Machine-learning estimates, not calculations

surrogate r2SCAN+rVV10 run on Fm-3m VN(100) on P4/mmm TiAl(001) finished: work of separation per unit area = 4.9 J m-2
surrogate r2SCAN+rVV10 run on Ir (001) on top of Si-ended RuSi (111) (remark: this method has passed no lab check, and failed one on pairs that react) finished: interface separation energy = 4.9 J m-2
surrogate r2SCAN+rVV10 run on hexagonal YGa2 (0001)/cubic ZrIr3 (111) finished: work of separation per unit area = 3.5 J m-2
surrogate r2SCAN+rVV10 run on B2 TbMg (110)/TiO2 (110) [P42/mnm] (remark: this method failed a lab check: work of separation) finished: work of separation per unit area = 2.8 J m-2
surrogate r2SCAN+rVV10 run on hexagonal Cr2AlC (10-10)/tetragonal GeO2 (100) (remark: this method failed a lab check: work of separation) finished: work of separation per unit area = 1.6 J m-2
surrogate r2SCAN+rVV10 run on orthorhombic Y3Ge5 (010)/tetragonal MoSi2 (101) finished: work of separation per unit area = 2.3 J m-2
surrogate r2SCAN+rVV10 run on cubic HfRu (100)/pyrochlore Gd2Ti2O7 (100) (remark: this method failed a lab check: work of separation) finished: work of separation per unit area = 2.4 J m-2
surrogate r2SCAN+rVV10 run on perovskite LaRhO3 (001)/trigonal Si3N4 (10-10) finished: work of separation per unit area = 4.4 J m-2
surrogate r2SCAN+rVV10 run on cubic GaAs (100)/TiSi2-type RuAl2 (001) finished: work of separation per unit area = 1.7 J m-2
surrogate r2SCAN+rVV10 run on cubic NbC (100)/tetragonal K2PtCl4 (001) (remark: this method failed a lab check: work of separation) finished: work of separation per unit area = 0.3 J m-2
surrogate r2SCAN+rVV10 run on R-3m NiCl2(0001) on F-43m InSb(111)A finished: work of separation per unit area = 0.3 J m-2
surrogate r2SCAN+rVV10 run on V(110) on C(111) (diamond structure) (remark: this method failed its lab check) finished: interface separation energy = 3.4 J m-2
surrogate r2SCAN+rVV10 run on orthorhombic RuB2 (001)/hexagonal Pd2Si (10-10) finished: work of separation per unit area = 4 J m-2
surrogate r2SCAN+rVV10 run on cubic FeNi3 (110)/cubic Ni3Ge (111) finished: work of separation per unit area = 3.7 J m-2
surrogate r2SCAN+rVV10 run on hexagonal Tc (0001)/hexagonal Zr (10-10) finished: work of separation per unit area = 4.4 J m-2
surrogate r2SCAN+rVV10 run on hexagonal Tm (0001)/anti-ThCr2Si2-type La2BiO2 (101) finished: work of separation per unit area = 2.3 J m-2
surrogate r2SCAN+rVV10 run on tetragonal Ga2AsP (001) [zincblende (100)]/cubic Ge (100) finished: work of separation per unit area = 1.1 J m-2
surrogate r2SCAN+rVV10 run on chalcopyrite CuBS2 (101)/cubic K2SnCl6 (100) finished: work of separation per unit area = 0.3 J m-2
surrogate r2SCAN+rVV10 run on La(111) on HfO2(110) (polar orthorhombic hafnia structure) (remark: this method failed a lab check: a work of adhesion's change between two substrates) finished: interface separation energy = 1.8 J m-2
surrogate r2SCAN+rVV10 run on I4/mcm Zr2Si(101) on I41/a SrAu2O4(112) (remark: this method failed a lab check: work of separation) finished: work of separation per unit area = 5.7 J m-2
surrogate r2SCAN+rVV10 run on C49 ZrSi2 (021)/L10 MnPt (110) finished: work of separation per unit area = 3.4 J m-2
surrogate r2SCAN+rVV10 run on hexagonal Ti2AlC (0001)/rhombohedral KLaO2 (10-14) (remark: this method failed a lab check: work of separation) finished: work of separation per unit area = 1.4 J m-2
surrogate r2SCAN+rVV10 run on rhombohedral RbErO2 (0001)/hexagonal Sc2O2S (0001) finished: work of separation per unit area = 0.3 J m-2
surrogate r2SCAN+rVV10 run on orthorhombic La2TiO5 (001)/antifluorite K2Te (110) finished: work of separation per unit area = 0.9 J m-2